# A fitted model's guesses for real and hypothetical materials (not simulated directly)

When a Pd(001) coating on O-terminated PtCoO2(0001) is calculated with ML-r2SCAN+rVV10 (remark: this method failed a lab check), the reversible work per unit area to separate the interface into two free surfaces is 2.78 J/m². When a Bi(0001) coating on RuB2(210) is calculated with ML-r2SCAN+rVV10 (remark: this method failed a lab check), the reversible work per unit area to separate the interface into two free surfaces is 1.21 J/m². When Pb(111) on YTaO4(−111) (M′-fergusonite structure) is calculated with ML-r2SCAN+rVV10 (remark: this method failed a lab check), the reversible work per unit area to separate the interface into two free surfaces is 0.38 J/m². We ran ML-r2SCAN+rVV10 on Ag(001) on C-ended MoC(0001) (tungsten carbide structure) (remark: this method failed a lab check) and found that its reversible work per unit area to separate the interface into two free surfaces is 2.71 J/m². We ran ML-r2SCAN+rVV10 on a Ba(110) coating on GaPO4(01−12) (remark: this method failed a lab check) and found that its reversible work per unit area to separate the interface into two free surfaces is 2.21 J/m². When an Ir(111) coating on Ni2Si(100) is calculated with ML-r2SCAN+rVV10 (remark: this method failed a lab check), the reversible work per unit area to separate the interface into two free surfaces is 4.21 J/m². We ran ML-r2SCAN+rVV10 on a Cu(111) coating on GaPO4(01−12) (remark: this method failed a lab check) and found that its reversible work per unit area to separate the interface into two free surfaces is 0.87 J/m². When an Al(111) coating on WO3(001) is calculated with ML-r2SCAN+rVV10 (remark: this method failed a lab check), the reversible work per unit area to separate the interface into two free surfaces is 1.32 J/m². We ran ML-r2SCAN+rVV10 on an Ir(111) coating on TaN-terminated Ta2N(−12−11) (remark: this method failed a lab check) and found that its reversible work per unit area to separate the interface into two free surfaces is 5.29 J/m². When a Co(0001) coating on La2O3(0001) is calculated with ML-r2SCAN+rVV10 (remark: this method failed a lab check), the reversible work per unit area to separate the interface into two free surfaces is 1.24 J/m². We ran ML-r2SCAN+rVV10 on Pd(001) on B-ended HfB2(0001) (aluminium diboride structure) (remark: this method failed a lab check) and found that its reversible work per unit area to separate the interface into two free surfaces is 4.83 J/m². When Ce(001) on NaF(001) (rock salt structure) is calculated with ML-r2SCAN+rVV10 (remark: this method failed a lab check), the reversible work per unit area to separate the interface into two free surfaces is 0.42 J/m². When a Ru(0001) coating on TiC(001) is calculated with ML-r2SCAN+rVV10 (remark: this method failed a lab check), the reversible work per unit area to separate the interface into two free surfaces is 3.80 J/m². We ran ML-r2SCAN+rVV10 on a Pt(001) coating on PbF2(110) (remark: this method failed a lab check) and found that its reversible work per unit area to separate the interface into two free surfaces is 0.74 J/m². We ran ML-r2SCAN+rVV10 on an Ir(111) coating on Li2O(111) (remark: this method failed a lab check) and found that its reversible work per unit area to separate the interface into two free surfaces is 0.75 J/m². We ran ML-r2SCAN+rVV10 on Sn(100) on Y2SiO5(−111) (X2 oxyorthosilicate structure) (remark: this method failed a lab check) and found that its reversible work per unit area to separate the interface into two free surfaces is 0.66 J/m². When an Ir(001) coating on Al-terminated Ti2AlN(0001) is calculated with ML-r2SCAN+rVV10 (remark: this method failed a lab check), the reversible work per unit area to separate the interface into two free surfaces is 5.62 J/m². We ran ML-r2SCAN+rVV10 on a Ta(110) coating on NiSi2(110) (remark: this method failed a lab check) and found that its reversible work per unit area to separate the interface into two free surfaces is 4.22 J/m². When a Pb(001) coating on PdSi(011) is calculated with ML-r2SCAN+rVV10 (remark: this method failed a lab check), the reversible work per unit area to separate the interface into two free surfaces is 1.31 J/m². When a Pd(001) coating on SnO2(110) is calculated with ML-r2SCAN+rVV10 (remark: this method failed a lab check), the reversible work per unit area to separate the interface into two free surfaces is 1.70 J/m². We ran ML-r2SCAN+rVV10 on W(110) on Nb2C(01−12) (anti-CdI2 structure) (remark: this method failed a lab check) and found that its reversible work per unit area to separate the interface into two free surfaces is 4.27 J/m². When an Ag(001) coating on Ta3N5(011) is calculated with ML-r2SCAN+rVV10 (remark: this method failed a lab check), the reversible work per unit area to separate the interface into two free surfaces is 1.02 J/m². When an Au(111) coating on Mo-terminated Mo3Si(001) is calculated with ML-r2SCAN+rVV10 (remark: this method failed a lab check), the reversible work per unit area to separate the interface into two free surfaces is 3.01 J/m². We ran ML-r2SCAN+rVV10 on a Pd(111) coating on SrO(110) (remark: this method failed a lab check) and found that its reversible work per unit area to separate the interface into two free surfaces is 1.55 J/m².